Calculated results with some random noise added

## beta-Ga2O3, Be on Ga's site next to a vacancy of Ga
approximate HSE06 results
remark: Be_Ga–v_Ga(0) can rearrange into a lower defect; Be_Ga–v_Ga can rearrange into a lower defect; v_Ga can rearrange into a lower defect
binding energy (positive if they attract) (between neutral defects): 0.67 eV

## 4H-SiC, single B atom replacing Si immediately neighbouring a single Ge atom replacing Si
approximate HSE06 results
reaction energy gain for B_Si(-1) + Ge_Si(0) → B_Si–Ge_Si(-1): 0.13 eV

## cassiterite (SnO2), vacancy on the O site beside Zn in place of one Sn atom
approximate HSE06 results
remark: the host may rearrange around Zn_Sn(+2)
binding energy (positive if they attract) (Fermi level at the valence band's top): 0.7 eV

## polar orthorhombic HfO2, Al_Hf-V_O pair
approximate HSE06 results
binding energy (positive if they attract) (Al_Hf(-1) + v_O(0) → Al_Hf–v_O(-1)): 0.56 eV

## bulk hexagonal BN, C_B-H_i pair
approximate HSE06 results
reaction energy gain for C_B(+1) + H_i(+1) → C_B–H_i(+2): -1.14 eV

## β-Si3N4, B on the Si sublattice paired with a single B atom replacing Si at nearest-neighbour distance
approximate HSE06 results
binding energy (attraction positive) for B_Si(-1) + B_Si(-1) → B_Si–B_Si(-2): -0.89 eV

## zinc-blende GaAs in F-43m, B at a site normally held by Ga adjacent to the Be-on-Ga substitution
approximate HSE06 results
binding energy (positive if they attract) (Fermi level at the conduction band's bottom): 0.25 eV

## wurtzite AlN in P63mc, substitutional Si on the Al sublattice next to Si on the Al site
approximate HSE06 results
pair binding energy at total charge +2: -1.04 eV

## α-quartz SiO2, B_Si-Cu_i complex
approximate HSE06 results
remark: the host may rearrange around B_Si–Cu_i(-2); the host may rearrange around Cu_i(-1)
Fermi-level-dependent binding energy at the conduction band's bottom: -0.18 eV

## bixbyite Y2O3, complex of a N_O substitution and substitutional N on the O sublattice
approximate HSE06 results
reaction energy gain for N_O(+1) + N_O(+2) → N_O–N_O(+3): 4.28 eV

## wurtzite GaN, nearest-neighbour pair of Sn at a site normally held by Ga and the P-on-N substitution
approximate HSE06 results
binding energy for E_F pinned at mid-gap: -0.36 eV

## baddeleyite (ZrO2), substitutional F on the O site and the F-on-O substitution side by side
approximate HSE06 results
binding energy (positive if they attract) (Fermi level at the conduction band's bottom): 0.21 eV

## Hf0.5Zr0.5O2 in hafnia's polar orthorhombic form, with Hf and Zr in alternate (001) planes, Ti substituting for Hf as a nearest neighbour of the La_Zr substitutional defect
approximate HSE06 results
binding energy (positive if they attract) (between neutral defects): 0.66 eV

## SiGe, ordered as zinc blende (the real alloy is random), vacant Ge site beside P on the Ge site
approximate HSE06 results
remark: P_Ge–v_Ge(0) can rearrange into a lower defect; P_Ge–v_Ge can rearrange into a lower defect; v_Ge(0) can rearrange into a lower defect
binding energy, neutral complex from neutral partners: 0.73 eV

## 2H-WS2 in P63/mmc, hydrogen interstitial next to an extra, interstitial hydrogen atom
approximate HSE06 results
charge-neutral pair binding energy: 2.71 eV

## tetragonal SrTiO3, Nb_Ti-V_Ti pair
approximate HSE06 results
remark: sensitive to the host's soft mode; the perfect host can distort, which the reference lacks; Nb_Ti–v_Ti can rearrange into a lower defect; v_Ti can rearrange into a lower defect
pair binding energy at total charge -3: -0.2 eV

## bulk 2H-MoS2, 1NN complex of P occupying one S site with the Cl-on-S substitution
approximate HSE06 results
equilibrium binding energy at the valence band's top: 0.68 eV

## wurtzite ZnO, In_Zn substitution paired with N replacing an O atom
approximate HSE06 results
pair binding energy (In_Zn(+1) + N_O(0) → In_Zn–N_O(+1)): 0.37 eV

## rutile GeO2 in P42/mnm, nearest-neighbor pair of a Ge vacancy and Sb on the Ge site
approximate HSE06 results
remark: v_Ge can rearrange into a lower defect
pair binding energy (Sb_Ge(+1) + v_Ge(-3) → Sb_Ge–v_Ge(-2)): 1.5 eV

## CaF2 in Fm-3m, extra H atom between lattice sites with an extra H atom between lattice sites as its nearest neighbour
approximate HSE06 results
binding energy (positive if they attract) (between neutral defects): 4.6 eV

## diamond cubic Si in Fd-3m, nearest-neighbour pair of substitutional Se on the Si site and Al substituting for Si
approximate HSE06 results
binding energy (positive if they attract) (Al_Si(-1) + Se_Si(+1) → Al_Si–Se_Si(0)): 1.17 eV

## zinc-blende CdTe, substitutional P on the Te site paired with the As-on-Te substitution at nearest-neighbour distance
approximate HSE06 results
binding energy for all-neutral constituents: 0.62 eV

## bixbyite In2O3, Zn occupying one In site in the first coordination shell of the Ge-on-In substitution
approximate HSE06 results
energy released by the reaction Ge_In(+1) + Zn_In(-1) → Ge_In–Zn_In(0): 0.36 eV

## zinc-blende GaP, complex of Cd on the Ga site and a Ga vacancy
approximate HSE06 results
remark: Cd_Ga–v_Ga can rearrange into a lower defect; v_Ga can rearrange into a lower defect
binding energy associated with Cd_Ga(-1) + v_Ga(-2) → Cd_Ga–v_Ga(-3): -0.37 eV